Estimates for ideal, clean interfaces

| crystal | functional | remark | separation work [J m-2] |
|---|---|---|---|
| tetragonal TeO2(101) covered by hexagonal Be(10-10) | surrogate r²SCAN+rVV10 | this method failed a lab check: work of separation | 1.66 |
| tetragonal HfH2(101) covered by cubic LaMg2(110) | surrogate r²SCAN+rVV10 | - | 1.81 |
| rhombohedral NiTiO3(0001) covered by orthorhombic Si2N2O(010) | surrogate r²SCAN+rVV10 | - | 2.18 |
| monoclinic Cu2SiSe3(010) covered by orthorhombic ScAlN2(010) [wurtzite (10-10)] | surrogate r²SCAN+rVV10 | - | 1.28 |